Neural-network predictions for possibly hypothetical materials.

[ML-r2SCAN with hybrid band edges] ML WS2 with a TmO1.09N0.27 overlayer (remark: a learned potential made the glass; this method failed a lab check; 4f levels left out): conduction band offset (Tm1O1.09N0.27 relative to WS2) = 2.60 eV
[ML-r2SCAN with hybrid band edges] 4H-SiC with a La0.7Mg0.3O1.35 overlayer (remark: a learned potential made the glass; this method failed a lab check): conduction band offset (La0.7Mg0.3O1.35 relative to 4H-SiC) = 0.18 eV
[ML-r2SCAN with hybrid band edges] amorphous Ga2Ti2O7 on SiGe (remark: a learned potential made the glass; this method failed a lab check): conduction band offset (Ga2Ti2O7 relative to SiGe) = 0.74 eV
[ML-r2SCAN with hybrid band edges] GaN with a Sr0.6Sc0.4O1.2 overlayer (remark: a learned potential made the glass; this method failed a lab check): conduction band offset (Sr0.6Sc0.4O1.2 relative to GaN) = 1.55 eV
[ML-r2SCAN with hybrid band edges] SiGe with a Hf0.8Al0.2O1.9 overlayer (remark: a learned potential made the glass; this method failed a lab check): conduction band offset (Hf0.8Al0.2O1.9 relative to SiGe) = 2.11 eV
[ML-r2SCAN with hybrid band edges] amorphous LaTaO4 on monolayer MoS2 (remark: a learned potential made the glass; this method failed a lab check): conduction band offset (LaTaO4 relative to MoS2) = 2.74 eV
[ML-r2SCAN with hybrid band edges] GaN with a Nb0.6Hf0.4O2.3 overlayer (remark: a learned potential made the glass; this method failed a lab check): conduction band offset (Nb0.6Hf0.4O2.3 relative to GaN) = 0.98 eV
[ML-r2SCAN with hybrid band edges] ML WS2 with a Si0.7Mg0.3O1.7 overlayer (remark: a learned potential made the glass; this method failed a lab check): conduction band offset (Si0.7Mg0.3O1.7 relative to WS2) = 2.51 eV